Surrogate-model predictions

Formula  Space group  Case  Theory  Result
Sc2O3  Ia-3  migration of interstitial Pt, bixbyite, charge 0  estimated r2SCAN  migration barrier 1.55 eV
α-Al2O3  -  interstitial Ge atoms carrying total charge +2  ML-r2SCAN  energy barrier for diffusion (excluding formation) 2.39 eV
ZrSiO4  I41/amd  La atom at an interstitial site in charge state +3, zircon-type  surrogate r2SCAN  migration energy 1.39 eV
La2O3  P-3m1  +1 state of the interstitial Y atom, hexagonal  ML-predicted r2SCAN  rate-limiting migration barrier 1.25 eV
zinc-blende AlAs  -  interstitially diffusing Br [+1]  estimated HSE06  migration energy 1.34 eV
zinc-blende InP  -  Pd atom at an interstitial site, q = +1  ML-estimated r2SCAN  migration enthalpy 0.45 eV
CdTe  -  mobile interstitial Ta with charge +3, zinc-blende  estimated HSE06  long-range migration barrier 1.15 eV
wurtzite AlN  -  interstitial vanadium diffusion, q = +1  surrogate r2SCAN  migration barrier 2.25 eV